Estimated by a model fitted to DFT

Calculations on LiPb(11-20) with a Zr<sub>3</sub>Te(110) overlayer with ML-estimated r2SCAN+rVV10 yield a work of separation of 2.23 J/m².
With ML-estimated r2SCAN+rVV10, we obtain for Rb<sub>2</sub>O(111) with a WB(001) overlayer (remark: this method failed a lab check: work of separation) a work of separation of 0.63 J/m².
Calculations on P-3m1 Sc2C(0001) on Fm-3m Co(111) with ML-estimated r2SCAN+rVV10 yield a work of separation of 3.58 J/m².
With ML-estimated r2SCAN+rVV10, we obtain for CuTe(001) with a Ni(111) overlayer a work of separation of 1.39 J/m².
Calculations on Rh(100) with a Ti<sub>2</sub>AlC(0001) overlayer with ML-estimated r2SCAN+rVV10 yield a work of separation of 6.37 J/m².
Calculations on Li<sub>2</sub>AgSb(110) with a LaRu<sub>2</sub>(111) overlayer with ML-estimated r2SCAN+rVV10 (remark: this method failed a lab check: work of separation) yield a work of separation of 1.69 J/m².
Calculations on LaS(100) with a GdSb(100) overlayer with ML-estimated r2SCAN+rVV10 yield a work of separation of 1.23 J/m².
With ML-estimated r2SCAN+rVV10, we obtain for Pm-3n Mo3Si(100) on P21/m ZrSe3(001) (remark: this method failed a lab check: work of separation) a work of separation of 2.19 J/m².
Calculations on ScPt<sub>3</sub>(111) with a ScPd<sub>3</sub>(111) overlayer with ML-estimated r2SCAN+rVV10 yield a work of separation of 4.25 J/m².
Calculations on ZrGe(110) with a TmMg(100) overlayer with ML-estimated r2SCAN+rVV10 yield a work of separation of 2.63 J/m².
Calculations on Ba<sub>3</sub>GeO(010) with a Tm(10-10) overlayer with ML-estimated r2SCAN+rVV10 (remark: this method failed a lab check: work of separation) yield a work of separation of 1.45 J/m².
With ML-estimated r2SCAN+rVV10, we obtain for CaZn<sub>2</sub>As<sub>2</sub>(10-11) with a NbB<sub>2</sub>(10-11) overlayer (remark: this method failed a lab check: work of separation) a work of separation of 1.05 J/m².